# A fitted model's guesses for known or invented materials (not simulated directly)

Within ML-r2SCAN+U, Mg14AlCrO16 (Pmmm) is found to have an energy difference from the first conduction band to the next with the same spin of 0.82 eV.